Learned estimates of DFT results for possibly hypothetical materials (not simulated directly):

a-Se56Ge21As12Sb11 | an ML model of a learned potential | ρ: 4.4 g cm⁻³
a-Se54As31Sb8Si7 | an ML model of a learned potential | ρ: 4.2 g cm⁻³
a-Si0.65Al0.25Y0.1O0.99N0.56 | an ML model of a learned potential | ρ: 3.0 g cm⁻³
amorphous Sr45Se37Ti18 oxide | an ML model of a learned potential | ρ: 4.2 g cm⁻³
a-S55As20Sb11Ga8Se6 | an ML model of a learned potential | ρ: 3.5 g cm⁻³
a-TiO2-SrO-SiO2 (39 mol% SrO and 8 mol% SiO2, balance TiO2) | an ML model of a learned potential | ρ: 4.2 g cm⁻³
a-Al2O3-Ta2O5-La2O3 (31 mol% Ta2O5 and 20 mol% La2O3, balance Al2O3) | an ML model of a learned potential | ρ: 5.6 g cm⁻³
amorphous As50Al50 oxide | an ML model of a learned potential | ρ: 3.3 g cm⁻³
a-Ga38S23Te23Si16 | an ML model of a learned potential | ρ: 4.1 g cm⁻³
a-Se49Ga23As18S10 | an ML model of a learned potential | ρ: 4.3 g cm⁻³
amorphous Ge31Si9Se60 | an ML model of a learned potential | ρ: 4.1 g cm⁻³
amorphous La82Si18 oxide | an ML model of a learned potential | ρ: 5.6 g cm⁻³
amorphous Ca41Si14S32Te13 | an ML model of a learned potential | ρ: 3.5 g cm⁻³
a-Al2O3-SiO2-TiO2 (42.9 mol% Al2O3 and 8.6 mol% TiO2, balance SiO2) | an ML model of a learned potential | ρ: 2.6 g cm⁻³
a-S59As24Se17 | an ML model of a learned potential | ρ: 3.0 g cm⁻³
a-Te61Ge27Sb7Si5 | an ML model of a learned potential | ρ: 5.3 g cm⁻³
amorphous Ge15Sb20Se65 | an ML model of a learned potential | ρ: 4.6 g cm⁻³
a-GeO2-SrO-MgO-La2O3 (30.2 mol% SrO, 17.7 mol% MgO and 4.2 mol% La2O3, balance GeO2) | an ML model of a learned potential | ρ: 4.2 g cm⁻³
a-Se78S22 | an ML model of a learned potential | ρ: 3.6 g cm⁻³
a-SiO2-MgO-Al2O3 (28.1 mol% MgO and 12.4 mol% Al2O3, balance SiO2) | an ML model of a learned potential | ρ: 2.5 g cm⁻³
a-SiO2-La2O3-TiO2-Ta2O5 (24.5 mol% TiO2, 17.2 mol% La2O3 and 5.5 mol% Ta2O5, balance SiO2) | an ML model of a learned potential | ρ: 4.4 g cm⁻³
a-Te40Se37Ga17Si6 | an ML model of a learned potential | ρ: 4.8 g cm⁻³
a-Si0.88Mg0.08Y0.04O1.24N0.44 | an ML model of a learned potential | ρ: 2.6 g cm⁻³
a-SiO2-Y2O3-La2O3 (14.9 mol% Y2O3 and 14.9 mol% La2O3, balance SiO2) | an ML model of a learned potential | ρ: 4.0 g cm⁻³